Machine-learning estimates, not calculations

formula, method, remark, work of separation [J/m²]
I41/amd TiO2(101)/Pna21 MgGeN2(100), ML-predicted r2SCAN+rVV10, -, 1.89
Fd-3m LaRu2(110)/P-43m Cu3TaSe4(100), ML-predicted r2SCAN+rVV10, this method failed a lab check: work of separation, 1.62
I4/m Zr5Te4(110) on P6/mmm YCu5(10-10), ML-predicted r2SCAN+rVV10, -, 1.61
Al(001) on MoO2(100) (tugarinovite structure), ML-predicted r2SCAN+rVV10, "this method has passed no lab check, and failed one on pairs that react", 2.2
R-3m CuInO2(11-20)/Pbca ZnAs(010), ML-predicted r2SCAN+rVV10, -, 1.04
I4/mmm HfH2(112)/F-43m AlP(110), ML-predicted r2SCAN+rVV10, this method failed a lab check: work of separation, 1.62
Pnna BiTaO4(010)/R-3m RbErS2(10-14), ML-predicted r2SCAN+rVV10, -, 0.48
P63/mmc Cr2AlC(0001) on R-3m CdCl2(0001), ML-predicted r2SCAN+rVV10, this method failed a lab check: work of separation, 0.68
Pm-3m SmRh(110)/Pmmn Cu3Al(100), ML-predicted r2SCAN+rVV10, -, 2.85
Fd-3m YPt2(110)/Ia-3 Dy2O3(110), ML-predicted r2SCAN+rVV10, this method failed a lab check: work of separation, 1.92
Fd-3m Ge(100)/P63/mmc MnTe(10-12), ML-predicted r2SCAN+rVV10, -, 1.11
Au(001) on a NbC(110) substrate, ML-predicted r2SCAN+rVV10, "this method has passed no lab check, and failed one on pairs that react", 2.86
P4/mbm Hf3Ge2(100) on Fm-3m Al(100), ML-predicted r2SCAN+rVV10, -, 2.87
Pm-3m HoTl(111)/P-3m1 Co2AlSi2(0001), ML-predicted r2SCAN+rVV10, -, 2.61
Pnma BaCO3(001) on Fm-3m ZrO2(111), ML-predicted r2SCAN+rVV10, -, 0.36
P63/mmc Sm(0001)/P-3m1 NiTe2(0001), ML-predicted r2SCAN+rVV10, -, 2.27
Fm-3m Pt(100) on P63/mmc AuSn(10-11), ML-predicted r2SCAN+rVV10, -, 3.36
P4/nmm LaOF(101) on Fd-3m Ge(111), ML-predicted r2SCAN+rVV10, -, 1.16
Pm-3m NbRh3(110)/R-3m NaErS2(10-14), ML-predicted r2SCAN+rVV10, this method failed a lab check: work of separation, 1.78
Cmc21 WP2(010) on Cmcm NiB(111), ML-predicted r2SCAN+rVV10, -, 1.64
Pd(001) on Mo-ended Mo3Si(110) (A15 structure), ML-predicted r2SCAN+rVV10, "this method has passed no lab check, and failed one on pairs that react", 4.7
Zr(0001) on NaF(001) (rock salt structure), ML-predicted r2SCAN+rVV10, this method failed a lab check: a work of adhesion's change between two substrates, 0.59
I4/mmm Pt2Si(101)/C2/c NdNbO4(010), ML-predicted r2SCAN+rVV10, this method failed a lab check: work of separation, 0.75
Fm-3m GdSb(100) on Pnma ThS2(100), ML-predicted r2SCAN+rVV10, this method failed a lab check: work of separation, 1.26